Estimates for ideal, clean interfaces

Crystal; Theory; Work of separation W_sep [J/m²]
Pm-3m VRh3(100)/C2/m TaSb2(001) junction; surrogate r2SCAN+rVV10; 4.44
I41/amd WB(112) on Fd-3m SrPd2(100); surrogate r2SCAN+rVV10; 2.73